Surrogate-model predictions

- beta-Si3N4, As–Ga defect pair (As(Si)–Ga(Si)): estimated HSE06 hybrid DFT (remark: shallow levels aren't counted) (2-/4-) level relative to the valence band maximum 5.71 eV
- wurtzite GaN (P63mc), B on Ga's site next to Se on N's site: ML-HSE06 hybrid DFT E_bind (> 0 is attractive) for B(Ga)[0] + Se(N)[+] -> (B(Ga)-Se(N))[+] 0.83 eV
- AlAs (F-43m), Sn migration by the interstitial mechanism, zinc-blende, charge 0: estimated r2SCAN meta-GGA migration barrier 1.01 eV
- zincite (ZnO), Sb–Zr defect pair (Sb(Zn)–Zr(Zn)): estimated HSE06 hybrid DFT (remark: shallow levels aren't counted) (2+/+) level relative to the valence band maximum 2.35 eV
- anatase (TiO2), Zr–H defect pair (Zr(Ti)–H(i)): ML-predicted HSE06 hybrid DFT E_bind (> 0 is attractive) for Zr(Ti)[0] + H(i)[+] -> (Zr(Ti)-H(i))[+] -0.09 eV
- c-In2O3, Y–vacancy defect pair (Y(In)–Vac(In)): ML-estimated HSE06 hybrid DFT (remark: shallow levels aren't counted) (2+/+) level relative to the valence band maximum 0.57 eV
- GaSb-I, Ag–Y defect pair (Ag(Ga)–Y(Ga)): ML-predicted HSE06 hybrid DFT (remark: shallow levels aren't counted) (-/2-) level relative to the valence band maximum 0.33 eV
- diamond cubic Si, Cr–Ni defect pair (Cr(i)–Ni(i)): ML-HSE06 hybrid DFT (remark: shallow levels aren't counted) (+/0) level's depth below the conduction band minimum 0.08 eV
- sphalerite-type CdTe, Mg–Nb defect pair (Mg(Cd)–Nb(Cd)): estimated HSE06 hybrid DFT (remark: shallow levels aren't counted) (+/0) level relative to the valence band maximum 1.41 eV
- 2H-WSe2 (P63/mmc), Ni on W's site next to interstitial Cu: ML-estimated HSE06 hybrid DFT E_bind (> 0 is attractive) for neutral pair from neutral constituents 1.31 eV
- tetragonal HfSiO4 (I4_1/amd), Mn dopant on a Hf site adjacent to interstitial vanadium: ML-HSE06 hybrid DFT (remark: shallow levels aren't counted) (2-/3-) level relative to the valence band maximum 6.61 eV
- c-BAs, I–Li defect pair (I(As)–Li(i)): ML-HSE06 hybrid DFT (remark: shallow levels aren't counted) (+/-) level relative to the valence band maximum 1.74 eV
- Ga2O3 (C2/m), vanadium migration by the interstitial mechanism, β-phase, charge +2: ML-r2SCAN meta-GGA migration barrier 0.96 eV
- 3C-SiC, As–vacancy defect pair (As(Si)–Vac(C)): ML-HSE06 hybrid DFT E_bind (> 0 is attractive) for As(Si)[+] + Vac(C)[2+] -> (As(Si)-Vac(C))[3+] -0.4 eV
- diamond (C), N–Ti defect pair (N(C)–Ti(C)): ML-predicted HSE06 hybrid DFT (remark: shallow levels aren't counted) (0/-) level relative to the valence band maximum 4.08 eV
- m-HfO2, Li–P defect pair (Li(Hf)–P(Hf)): surrogate HSE06 hybrid DFT (remark: shallow levels aren't counted) (0/2-) level relative to the valence band maximum 1.62 eV
- tetragonal ZrO2, Ge(i) migration, +4 charge state: ML-estimated r2SCAN meta-GGA migration barrier 2.46 eV
- tetragonal SrTiO3 (I4/mcm), Ca on Ti's site next to Ga on Sr's site: ML-HSE06 hybrid DFT E_bind (> 0 is attractive) for neutral pair from neutral constituents 2.69 eV
- zincblende ZnSe, Ge–Mg defect pair (Ge(Zn)–Mg(Zn)): ML-predicted HSE06 hybrid DFT (remark: shallow levels aren't counted) (2+/0) level relative to the valence band maximum 1.41 eV
- theta-Al2O3, Be–Co defect pair (Be(Al)–Co(i)): ML-predicted HSE06 hybrid DFT E_bind (> 0 is attractive) for n-type limit, EF = Ec 0.14 eV
- cubic Y2O3, Al–Nb defect pair (Al(Y)–Nb(Y)): ML-predicted HSE06 hybrid DFT E_bind (> 0 is attractive) for Al(Y)[0] + Nb(Y)[0] -> (Al(Y)-Nb(Y))[0] 0.3 eV
- zincblende ZnTe, Mg(i) migration, +2 charge state: ML-r2SCAN meta-GGA migration barrier 0.76 eV
- α-quartz SiO2 (P3_221), Cd–vacancy defect pair (Cd(Si)–Vac(O)): ML-estimated HSE06 hybrid DFT E_bind (> 0 is attractive) for Cd(Si)[0] + Vac(O)[2+] -> (Cd(Si)-Vac(O))[2+] 2.92 eV
- wurtzite AlN (P63mc), Sc on Al's site next to Sr on Al's site: surrogate HSE06 hybrid DFT E_bind (> 0 is attractive) for Sc(Al)[0] + Sr(Al)[+] -> (Sc(Al)-Sr(Al))[+] 0.1 eV